{"compound": "a-HfLuOx (Hf:Lu = 63:37)", "method": "ML-r2SCAN meta-GGA", "remark": "a learned potential made the glass", "ε(0)": 17.6}
{"compound": "tetragonal BaMoO4 (101) on top of rhombohedral YOF (0001)", "method": "ML-r2SCAN+rVV10", "remark": "this method failed a lab check", "work of separation (WoS) [J m⁻²]": 0.42}
{"compound": "Ge3 In2 Nb4 O23 Si3", "space_group": "C2", "method": "ML-r2SCAN meta-GGA", "remark": "without LO-TO splitting", "highest phonon wavenumber at q = 0 (without LO–TO splitting) [cm⁻¹]": 1081}
{"compound": "C3 N1 Ti8(21-30) surface", "space_group": "P63mc", "method": "ML-r2SCAN meta-GGA", "work function [eV]": 3.28}
{"compound": "In23HgP14Au7S18", "space_group": "P-1", "system": "(010) surface, from the bulk band edges", "method": "ML-r2SCAN meta-GGA", "E_vac − E_VBM [eV]": 5.34}
{"compound": "MgI2·9H2O", "space_group": "C2/c", "method": "ML-r2SCAN+rVV10", "effective mass of electrons [m0]": 0.43}
{"compound": "Ga2 Se1 Si1", "space_group": "I-42d", "system": "Al on the Si site (AlSi)", "method": "ML-DD-RSH-CAM", "remark": "further charges may be stable", "acceptor ionization energy (0/−) [eV]": 0.09}
{"compound": "Ag16 Al7 Ga8 Pr1 Se32", "space_group": "P1", "method": "ML-HSEsol", "heat of formation [eV/atom]": -0.68}
{"compound": "germanium monoselenide(001) surface", "space_group": "Pnma", "system": "from the bulk band edges", "method": "ML-r2SCAN+rVV10", "E_vac − E_VBM [eV]": 4.91}
{"compound": "Cs3CuS2", "space_group": "R-3c", "system": "Cu migration by the vacancy mechanism, charge: 2, path: the easiest", "method": "ML-r2SCAN+rVV10 on a learned potential's paths", "migration barrier [eV]": 1.09}
{"compound": "Co7 Cr1 Zn16", "space_group": "R3c", "method": "ML-r2SCAN meta-GGA", "shear modulus μ [GPa]": 55}
{"compound": "Mg1 Na2 O2", "space_group": "Immm", "method": "ML-HSE06 hybrid DFT", "high-frequency dielectric constant": 2.61}